The numbers that follow are not calculations or measurements: all are machine-learned estimates of what the specified method would give. Some random noise has been added.

Using ML-HSE06, we find that the defect-pair binding energy for a complex of the P_N substitutional defect and one S atom in an interstitial position at nearest-neighbour separation in bulk hexagonal BN (remark: all defects neutral) is 2.7 eV.
ML-HSE06 predicts the neutral binding energy (referenced to the two isolated neutral defects, positive if pairing is favoured) for a pair of adjacent defects in CdTe comprising the H-on-Te substitution and a vacancy on the Cd sublattice to be about 1.1 eV.
In the ML-HSE06 description of SnO2 (P42/mnm) containing As on the O sublattice and Be substituting for Sn as nearest neighbours, the neutral-pair binding energy is 5.51 eV.
Our ML-HSE06 estimate of the neutral complex binding energy for one Zn atom in place of a host Ti atom next to Zn substituting for Ti in TiO2 (I41/amd) is -0.71 eV.
